Machine-learning estimates, not calculations

- zinc-blende GaAs, scandium on the gallium site next to silicon at an arsenic site: surrogate HSE06 energy gain upon Sc_Ga(0) + Si_As(-1) + h⁺ → Sc_Ga–Si_As(0) 0.04 eV